Machine-learning estimates, not calculations

Calculations on a defect pair of a sodium atom occupying a hafnium lattice site and a copper interstitial in monoclinic hafnium(IV) oxide in P21/c with ML-predicted hybrid DFT (HSE06) yield a binding energy for Na_{Hf}^{0} + Cu_{i}^{2+} -> (Na_{Hf}-Cu_{i})^{2+} (positive means attraction) of 1.05 eV.
Calculations on a defect pair of a copper atom occupying an aluminum lattice site and a germanium atom occupying an aluminum lattice site in corundum (aluminum(III) oxide) with ML-hybrid DFT (HSE06) yield a binding energy for neutral pair from neutral constituents (positive means attraction) of 5.16 eV.